Task: estimate the ML-r2SCAN+rVV10 result for a two-layer CrSe slab (remark: this method failed a lab check).
Answer: interlayer separation energy 0.410 J m-2

Q: What does ML-r2SCAN+rVV10 give for a two-layer CuInAs₂S₆ slab (remark: this method failed a lab check)?
A: The interlayer separation energy is 0.286 J m-2.

Q: What does ML-r2SCAN+rVV10 give for a two-layer V₂CuTe₄ slab (remark: this method failed a lab check)?
A: The interlayer separation energy is 0.400 J m-2.

Q: What does ML-r2SCAN+rVV10 give for a two-layer LaCuP₂Se₆ slab (remark: this method failed a lab check)?
A: The interlayer separation energy is 0.265 J m-2.